1. Ca8Y6Sc2As2S17 (P-4m2): ML-r²SCAN+rVV10 mean lattice thermal conductivity with one isotope of each element at 300 K by the Boltzmann equation in r2SCAN 6.5 W/(m K)
2. monoclinic Ge2 Se3 Sn1 (P21/m, No. 11): ML-r²SCAN+rVV10 mean lattice thermal conductivity with one isotope of each element at 300 K by the Boltzmann equation in r2SCAN 1.57 W/(m K)
3. ThTa2O7 (Imma): ML-r²SCAN+rVV10 mean lattice thermal conductivity with one isotope of each element at 300 K by the Boltzmann equation in r2SCAN 4.0 W/(m K)
4. rhombohedral In4 Li1 S8 Y1 (R3m, No. 160), 300 K: ML-r²SCAN isotopically pure lattice thermal conductivity 2.98 W/(m K)
5. trigonal Ag3 K2 Rb4 Sb3 (P3, No. 143), temperature: 300: ML-r²SCAN+rVV10 mean lattice thermal conductivity with one isotope of each element at 300 K by the Boltzmann equation in r2SCAN 0.50 W/(m K)
6. tetragonal Al4 Sb2 Sn1 Te1 (I-4, No. 82), 300 K: ML-r²SCAN isotopically pure lattice thermal conductivity 24.9 W/(m K)
7. Zn2Be11S12 (I-4m2), temperature: 300: ML-r²SCAN mean lattice thermal conductivity with one isotope of each element at 300 K by the Boltzmann equation in r2SCAN 31.7 W/(m K)
8. tetragonal Fe1 O2 Zn1 (P-421m, No. 113), 300 K: ML-r²SCAN+U isotopically pure lattice thermal conductivity 13.4 W/(m K)
9. triclinic Na2Co(GeO4)2·2H2O (P-1, No. 2), 300 K: ML-r²SCAN+U isotopically pure lattice thermal conductivity 3.13 W/(m K)
10. cubic Ag6 Na3 P13 Si6 Te4 (I-43m, No. 217), 300 K: ML-r²SCAN isotopically pure lattice thermal conductivity 0.58 W/(m K)
11. MoC3OS2Cl7 (Pc), at 300 K: ML-r²SCAN+U+rVV10 isotopically pure lattice thermal conductivity 0.65 W/(m K)
12. orthorhombic O4 Tl3 (Pbam, No. 55), 300 K: ML-r²SCAN isotopically pure lattice thermal conductivity 1.44 W/(m K)
13. Li4Ca(BS3)2 (Pnnm), at 300 K: ML-r²SCAN isotopically pure lattice thermal conductivity 1.71 W/(m K)
14. orthorhombic Mg1 Se4 Zn3 (Pmn21, No. 31), 300 K: ML-r²SCAN+rVV10 isotopically pure lattice thermal conductivity 11.9 W/(m K)
15. monoclinic Bi1 Ga1 K1 O8 P1 Zn2 (P21/c, No. 14), 300 K: ML-r²SCAN isotopically pure lattice thermal conductivity 1.37 W/(m K)
16. orthorhombic K2 Pd3 Te4 (Fddd, No. 70), temperature: 300: ML-r²SCAN mean lattice thermal conductivity with one isotope of each element at 300 K by the Boltzmann equation in r2SCAN 0.47 W/(m K)
17. Mg2AlNbN4 (C2/m), at 300 K: ML-r²SCAN isotopically pure lattice thermal conductivity 14.8 W/(m K)
18. rhombohedral Ba2 Mg3 Mo1 O16 S6 V6 (R-3, No. 148), 300 K: ML-r²SCAN isotopically pure lattice thermal conductivity 2.12 W/(m K)
19. triclinic As3 Be1 K5 Mn1 (P-1, No. 2), 300 K: ML-r²SCAN+rVV10 isotopically pure lattice thermal conductivity 0.99 W/(m K)
20. orthorhombic Br1 Lu3 O4 (Cmcm, No. 63), 300 K: ML-r²SCAN isotopically pure lattice thermal conductivity 6.3 W/(m K)
21. orthorhombic Cs1 S1 Sc1 Se2 Zn1 (Cmcm, No. 63), 300 K: ML-r²SCAN isotopically pure lattice thermal conductivity 1.99 W/(m K)
22. triclinic Al15 As12 Ga5 O9 Se3 (P-1, No. 2), 300 K: ML-r²SCAN+rVV10 isotopically pure lattice thermal conductivity 9.3 W/(m K)
23. tetragonal Ba2 Bi2 O6 Sr1 (I4/mmm, No. 139), 300 K: ML-r²SCAN isotopically pure lattice thermal conductivity 1.59 W/(m K)
24. tetragonal Ag1 In1 Se4 Si1 (I-4, No. 82): ML-r²SCAN+rVV10 mean lattice thermal conductivity with one isotope of each element at 300 K by the Boltzmann equation in r2SCAN 1.85 W/(m K)